Estimated by a model fitted to DFT

molybdenum dioxide (10-1) [P21/c]/lanthanum gallate (110) [Pnma] interface by ML-estimated r2SCAN+rVV10 (remark: this method failed a lab check: work of separation) => work of separation 1.18 J/m2
Hf5Ge3(10-10) [P63/mcm]/tungsten(110) [Im-3m] interface by ML-estimated r2SCAN+rVV10 => work of separation 5.16 J/m2
gallium nitride (111)A [F-43m]/magnesium chloride (0001) [P-3m1] interface by ML-estimated r2SCAN+rVV10 => work of separation 0.27 J/m2
Sr2Ru3O10(100) [C2/m]/gold(III) oxide (100) [Fdd2] interface by ML-estimated r2SCAN+rVV10 (remark: this method failed a lab check: work of separation) => work of separation 1.36 J/m2
Ir(111) on In2O3(11−20) (corundum structure) by ML-estimated r2SCAN+rVV10 (remark: this method failed a lab check: a work of adhesion's change between two substrates) => work of separation 1.69 J/m2
molybdenum dioxide (100) [P42/mnm]/platinum(110) [Fm-3m] interface by ML-estimated r2SCAN+rVV10 => work of separation 1.73 J/m2
SrTl(100) [Pm-3m]/yttrium monosilicide (001) [Cmcm] interface by ML-estimated r2SCAN+rVV10 => work of separation 1.62 J/m2
R-3m Bi(0001) on Pm-3m YMg(100) by ML-estimated r2SCAN+rVV10 => work of separation 1.79 J/m2